Estimates, from a fitted model

Columns: ML-estimated E_g [eV]; ML-estimated formation enthalpy [eV/at.]
B0.41Ga0.56In0.0294NZn0.0006 [P63mc]: 4.04, -0.80
CsHgSbSe2.7S0.3: 1.76, -0.61
Hf1.92Ti0.08N2O: 2.86, -2.43
As2K4Mg2O9: 5.26, -2.23
Li2ZrS0.02Te0.98O6: 4.06, -2.39
CaS3As: 2.56, -1.06
MgMnF4 [Pnma, no. 62]: 7.99, -3.42
CaCd2N2: 1.23, -0.33
CsTaSO6: 4.24, -2.34
Li6Ba3Ta2O11 [Pmma, no. 51]: 4.51, -2.85
Cs1.91K0.09AgBiBr6: 2.14, -1.26
CsBeInHg3Te6: 1.05, -0.43
LiMgP0.91V0.09O4: 4.47, -2.83
Al0.17Ga0.83Sb: 0.91, -0.24
holmium oxide telluride: 2.15, -3.27
H5SbO4: 4.62, -1.08
Rb2HgTe2: 2.17, -0.83
NaInTi2O6: 3.49, -2.77
NbAgSe2S7: 1.57, -0.40
BaGa6Si5: 0.58, -0.18
SrMg2As2: 1.69, -1.08
CsCd0.04Mg0.96I3: 4.55, -1.51
Mn0.3Hg0.7Te [P63mc, no. 186]: 0.74, -0.29
Cs2NaYBr0.2I5.8: 3.87, -1.73